## LiNdO2 (space group C2)
ML-HSE06 results
high-frequency dielectric constant: 3.75

## Dy2EuAlO6 (space group P21/c)
ML-r2SCAN results
high-frequency dielectric constant ε_∞ (r2SCAN): 4.36

## Ba10YIn3S8O8 (space group P-1)
ML-r2SCAN results
high-frequency dielectric constant: 4.56

## LaAl3O6 (space group C2/m)
ML-r2SCAN results
high-frequency dielectric constant: 3.18

## In8Ga3As11 (space group P3)
ML-r2SCAN results
high-frequency dielectric constant: 12.7

## BiMnF6 (space group P21/m)
ML-r2SCAN and HSE06 results
high-frequency dielectric constant: 2.84

## LuCuS2 (space group P3m1)
ML-r2SCAN results
high-frequency dielectric constant: 7.67

## Ag7RbPb8O12 (space group P1)
ML-r2SCAN results
high-frequency dielectric constant ε_∞ (r2SCAN): 6.02